{"compound": "melt-quenched amorphous 38.4Ta2O5–55.1TiO2–6.5Bi2O3 (mol%)", "method": "ML-r2SCAN+rVV10", "remark": "a learned potential made the glass", "per-atom formation energy [eV/atom]": -3.01}
{"compound": "Mn2Sn7Pb6O18", "space_group": "P21, no. 4", "method": "ML-r²SCAN", "remark": "without LO-TO splitting", "top zone-centre optical mode [1/cm]": 671}
{"compound": "VAu2 contact to AlP (001)", "method": "ML-r²SCAN", "areal energy density of the interface [J/m²]": 0.77}
{"compound": "fcc Au (100)/cubic SrTe (100) contact", "method": "ML-r2SCAN+rVV10 with HSE06 band edges", "remark": "this method failed a lab check", "barrier height ΦBn [eV]": 0.94}
{"compound": "two-layer Hf2PTe2", "method": "ML-r2SCAN+rVV10", "remark": "this method failed a lab check", "work of adhesion [J/m²]": 0.355}
{"compound": "DyPtSb", "space_group": "F-43m", "system": "Se on Sb's site", "method": "ML-HSE", "remark": "further charges may be stable; 4f levels left out", "(+/0) defect level above the top of the valence band [eV]": 0.74}
{"compound": "amorphous Si61Y32Sc7 oxynitride with 28% N", "method": "ML-r²SCAN", "remark": "a learned potential made the glass", "predicted electronic band gap taking tail states into account [eV]": 3.56}
{"compound": "Ra2HfTiO6(1 1 1) surface", "space_group": "Fm-3m, no. 225", "method": "ML-r²SCAN", "E_surf [J/m²]": 1.45}
{"compound": "KTlCS3", "space_group": "Cc, no. 9", "system": "substitutional Hf impurity at the C site (Hf_C)", "method": "an ML model of the study of a defect (r2SCAN+rVV10, against HSE06's band edges, with one trapped carrier's self-interaction removed)", "remark": "further charges may be stable", "formation energy of the defect with the Fermi level at mid-gap, under growth conditions that favour it [eV]": 2.03}
{"compound": "Ca-terminated CaSnO3 (010) (orthorhombic perovskite structure)–Mg (0001) interface", "method": "ML-r2SCAN+rVV10", "remark": "this method failed a lab check", "interfacial work of separation [J/m²]": 0.92}
{"compound": "OsB2 on c-BN(001)", "method": "ML-r²SCAN", "areal energy density of the interface [J/m²]": 4.29}
{"compound": "InSb4Pt24Au3", "space_group": "P3m1, no. 156", "method": "ML-r²SCAN", "heat of formation [eV/atom]": -0.16}
{"compound": "Pt", "space_group": "Fm-3m, no. 225", "system": "In in dilute solid solution", "method": "ML-r²SCAN", "solution energy relative to the elemental solute [eV]": -1.69}
{"compound": "melt-quenched amorphous Sb34Co31Se27Te8", "method": "ML-r²SCAN", "remark": "a learned potential made the glass", "ε(0)": 26.3}
{"compound": "melt-quenched amorphous As44Ge9S22Te25", "method": "ML-r2SCAN+rVV10", "remark": "a learned potential made the glass", "density ρ [g/cc]": 4.48}
{"compound": "Ba4MgS5", "space_group": "Immm", "system": "(110) surface, from the bulk band edges", "method": "ML-r²SCAN", "ionization potential (IP) [eV]": 4.47}
{"compound": "V2AlC on Ge(110)", "method": "ML-r2SCAN with HSE06 band edges", "remark": "this method failed a lab check", "barrier height ΦBn [eV]": 0.44}
{"compound": "LiCoVO4", "space_group": "Pnma, no. 62", "method": "ML-r2SCAN+U", "mh [m_e]": 6.5}
{"compound": "Cr3BeRu2O9(10-10) surface", "space_group": "P63/mmc, no. 194", "system": "from the bulk band edges", "method": "ML-HSE", "ionization potential (IP) [eV]": 5.95}
{"compound": "YSe", "space_group": "P-6m2", "method": "ML-r2SCAN+rVV10", "remark": "without LO-TO splitting", "top zone-centre optical mode [1/cm]": 204}
{"compound": "melt-quenched amorphous Ge49Sb15Se27Te9", "method": "ML-r2SCAN+rVV10", "remark": "a learned potential made the glass", "density ρ [g/cc]": 5.22}
{"compound": "ordered Ge0.5Si0.5O2", "space_group": "P3121, no. 152", "system": "substitutional As impurity at the O site (As_O), under the most favorable growth conditions for the defect", "method": "ML-r2SCAN with HSE06 band edges", "remark": "further charges may be stable", "formation energy (EF = Eg/2) [eV]": 3.57}
{"compound": "Ti3Y2", "space_group": "P-3m1", "system": "neutral Y vacancy, Y-rich", "method": "ML-r2SCAN+D4", "E_form [eV]": 2.14}
{"compound": "FePd5Al4", "space_group": "P4/mmm", "method": "ML-r²SCAN", "bulk modulus B0 [GPa]": 172}
{"compound": "Y3AsN2", "space_group": "P21212", "method": "ML-r²SCAN", "predicted Eg [eV]": 0.33}
{"compound": "Ni23OsO24", "space_group": "P-3m1, no. 164", "method": "ML-r2SCAN+U", "average electron effective mass [m_e]": 2.24}
{"compound": "MgV2O2F6", "space_group": "P1", "method": "ML-r2SCAN+U and HSE06", "clamped-ion dielectric permittivity ε(∞)": 2.63}
{"compound": "Sr2La3Si5(0 1 0) surface", "space_group": "Cmm2, no. 35", "method": "ML-r²SCAN", "work function Φ [eV]": 2.17}
{"compound": "CaPdF4", "space_group": "I4/mcm, no. 140", "method": "ML-r²SCAN", "shear modulus μ [GPa]": 33.6}
{"compound": "WOsSi3", "space_group": "I4mm", "method": "ML-r²SCAN", "heat of formation [eV/atom]": -0.25}
{"compound": "AgAlGeTe4", "space_group": "I-4, no. 82", "method": "ML-r²SCAN", "mh [m_e]": 0.52}
{"compound": "BeZrN2", "space_group": "I-42d, no. 122", "method": "ML-r²SCAN", "shear modulus μ [GPa]": 50}